Surrogate-model predictions

Formula	System	Functional	Binding energy of the +3 complex [eV]
monoclinic HfO2	interstitial C next to interstitial Li	ML-estimated HSE06	-0.06